Estimates, from a fitted model

ML-estimated elastic constant C11 [GPa]:
HgS0.96O0.04: 59
RbNi0.98Co0.02Cl3: 37.7
KHCl2: 28.5
ZnBr: 36.7
Rb2Ca2Cr3O12: 65
Hf0.6Y0.4O1.909: 324
La2.7Ca0.3Te4: 90
LuZnO3 (space group P63cm): 237
potassium calcium fluoride: 111
Ge3Rh5: 290
As0.9P0.1: 113
ZrSi0.97Ge0.03O4: 432
Nd2Fe15Co2: 167
LaCo2B2C: 282
MnPPt: 190
Cs2Co2(SO4)3: 82